Machine-learning estimates for known or invented materials (not first-principles results).

Formula  Space group  Theory  Interband ε2 (0.5 eV)
hexagonal PdTiAsP  P6₃mc  ML-DFT-r2SCAN  49
tetragonal LiGa₄Al₄  I4/mmm  ML-DFT-r2SCAN  165
Cu2Ir3PtGa4  P-4m2  ML-DFT-r2SCAN  51
tetragonal La₈Si₈Pd₃Ru  P4/mbm  ML-DFT-r2SCAN  44.2
monoclinic Y₂TaSiMo₄Pt  C2  ML-DFT-r2SCAN  73
hexagonal SrPdZn  P6₃/mmc  ML-DFT-r2SCAN  31.6
tetragonal YScIr₄  P4/mmm  ML-DFT-r2SCAN  74
tetragonal Ca₅GeGa₂  I4/mcm  ML-DFT-r2SCAN  26.4